Mo3Ga on 4H-SiC(0001)
functional: ML-r2SCAN with HSE06 band edges
remark: this method failed a lab check
n-type SBH: 1.09 eV

Ru in the Ni matrix (T = 900 K)
functional: ML-DFT (r2SCAN)
Gibbs free energy of grain boundary segregation: -0.23 eV

monoclinic P$_{2}$Hg$_{3}$ in C2/m, no. 12
functional: ML-r2SCAN+D4
modulus of rigidity (G): 15.7 GPa

monoclinic Ag$_{2}$CuPO$_{4}$ in Cc, no. 9
functional: ML-r2SCAN+rVV10
valence-band hole effective mass: 3.3 m0

V$_{3}$Pd/gallium antimonide (001) interface
functional: ML-DFT (r2SCAN)
interfacial energy: 0.68 J/m²

SrLa2SiN4 in Cmcm
functional: ML-DFT (r2SCAN)
valence-band hole effective mass: 1.60 m0

cubic zinc selenide (100)/B1 magnesium oxide (100) stack
functional: ML-r2SCAN+rVV10 with HSE06 band edges
VBO (ZnSe relative to MgO): 1.94 eV

orthorhombic Te$_{2}$BrCl in Ibca, no. 73
functional: ML-r2SCAN+rVV10
m$_{e}$*: 0.33 m0

orthorhombic Lu$_{2}$Fe$_{3}$Si$_{4}$ in Cmcm, no. 63, (130) surface plane
functional: ML-DFT (r2SCAN)
WF: 4.01 eV

rhombohedral Sr$_{9}$Ir$_{5}$O$_{24}$ in R-3c, no. 167, (0001) surface plane, from the bulk band edges
functional: ML-hybrid DFT (HSE06)
ionization potential (IP): 5.44 eV

orthorhombic Ba$_{2}$PbS$_{3}$ in Cmcm, no. 63
functional: ML-r2SCAN+rVV10, averaged at 300 K
average hole effective mass: 0.69 m0

Mo$_{3}$Ge/AlGaN$_{2}$(0001) interface
functional: ML-r2SCAN with HSE06 band edges
remark: this method failed a lab check
n-type SBH: 1.65 eV